CuBeCoO3 (R3m) / ML-PBEsol+U / static dielectric constant: 9.7
KVCl$_6$ (I$\bar{4}$) / ML-r2SCAN+rVV10 / shear modulus: 6.4 GPa
nickel monoaluminide (110)/copper niobium sulfide (110) Schottky contact / ML-r2SCAN+rVV10 with HSE06 band edges (remark: this method failed a lab check) / electron barrier: 1.03 eV
LiMgGeSi2N5 (P21) / ML-r²SCAN / electronic permittivity by r2SCAN: 4.27